Approximate values from a learned model (not calculations):

When Al3RhP2 (space group Pmc21) is calculated with ML-r2SCAN, the plasma frequency is 1.91 eV. When KB₂₁H₁₈ (space group No. 60) is calculated with ML-r2SCAN, the formation energy is -0.23 eV per atom.